Estimated by a model fitted to DFT

Formula; Method; Remark; Result
P6/mmm LaZn5(10-10) on Fm-3m LiF(100); ML-predicted r2SCAN+rVV10; this method failed a lab check: work of separation; separation work 0.58 J/m^2
cubic GeTe(100) covered by orthorhombic BiTi8O7(010); ML-predicted r2SCAN+rVV10; this method failed a lab check: work of separation; separation work 0.92 J/m^2
cubic ZrMo2(100) covered by cubic LaMg(110); ML-predicted r2SCAN+rVV10; -; separation work 2.75 J/m^2
Fm-3m ScSe(100) on P-3m1 La2O2S(01-11); ML-predicted r2SCAN+rVV10; this method failed a lab check: work of separation; separation work 1.21 J/m^2
cubic YB12(111) covered by cubic ScPt(110); ML-predicted r2SCAN+rVV10; -; separation work 3.91 J/m^2
rhombohedral PdCoO2(0001) covered by hexagonal Pt2Ge(11-21); ML-predicted r2SCAN+rVV10; -; separation work 4.05 J/m^2
cubic Li2S(111) covered by orthorhombic BeSiN2(010); ML-predicted r2SCAN+rVV10; -; separation work 1.07 J/m^2
P4/mmm TiAl(110) on P63mc ZnO(11-20); ML-predicted r2SCAN+rVV10; this method failed a lab check: work of separation; separation work 2.24 J/m^2
cubic MgPd(100) covered by cubic CoAl(110); ML-predicted r2SCAN+rVV10; -; separation work 3.4 J/m^2
La(111) on MgB2(10−11) (aluminium diboride structure); ML-predicted r2SCAN+rVV10; this method has passed no lab check, and failed one on pairs that react; ideal work of separation (W_sep) 2.39 J/m^2
Pb(001) on Ta2C(01−11) (anti-CdI2 structure); ML-predicted r2SCAN+rVV10; this method has passed no lab check, and failed one on pairs that react; ideal work of separation (W_sep) 1.69 J/m^2
monoclinic ZrS3(001) covered by cubic AlSb(100); ML-predicted r2SCAN+rVV10; -; separation work 0.33 J/m^2
TiN(001) on Cu2O(111) (cuprite structure); ML-predicted r2SCAN+rVV10; this method failed a lab check: a work of adhesion's change between two substrates; ideal work of separation (W_sep) 1.47 J/m^2
tetragonal ZrS(001) covered by cubic SmRh(100); ML-predicted r2SCAN+rVV10; -; separation work 2.25 J/m^2
trigonal TiS2(0001) covered by tetragonal MgSiAs2(100); ML-predicted r2SCAN+rVV10; -; separation work 0.81 J/m^2
Im-3m Mo(110) on P63/mmc Ti(10-10); ML-predicted r2SCAN+rVV10; -; separation work 5.48 J/m^2
cubic LuIr2(100) covered by hexagonal Ti3AlC2(0001); ML-predicted r2SCAN+rVV10; -; separation work 4.69 J/m^2
I4/mmm SrGa4(112) on Fm-3m YH2(110); ML-predicted r2SCAN+rVV10; -; separation work 1.34 J/m^2
Cd(0001) in contact with Al2O3(01−12) (corundum type); ML-predicted r2SCAN+rVV10; this method failed a lab check: a work of adhesion's change between two substrates; ideal work of separation (W_sep) 0.56 J/m^2
cubic ScAl3(110) covered by tetragonal Nb5Se4(100); ML-predicted r2SCAN+rVV10; -; separation work 1.25 J/m^2
C2/m NbTe2(20-1) on P4/nmm BiOF(001); ML-predicted r2SCAN+rVV10; this method failed a lab check: work of separation; separation work 0.31 J/m^2
Na(110) in contact with aluminium diboride-type MgB2(10−11); ML-predicted r2SCAN+rVV10; this method has passed no lab check, and failed one on pairs that react; ideal work of separation (W_sep) 1.07 J/m^2
monoclinic AlNbO4(110) covered by orthorhombic Ti6Ge5(010); ML-predicted r2SCAN+rVV10; this method failed a lab check: work of separation; separation work 1.5 J/m^2
R-3m B13C2(01-12) on Pnma BaBr2(001); ML-predicted r2SCAN+rVV10; this method failed a lab check: work of separation; separation work 0.93 J/m^2